a-Si34.8Sr6.1O26N33.1 by ML-r²SCAN+rVV10 (remark: a learned potential made the glass) -> ΔE_form -1.91 eV per atom
junction between In0.9375Ga0.0625As and In0.0625Al0.9375Sb grown on InAs(001) by ML-HSE06 with spin–orbit coupling (remark: this method failed a lab check) -> CBM of In0.0625Al0.9375Sb relative to In0.9375Ga0.0625As 1.37 eV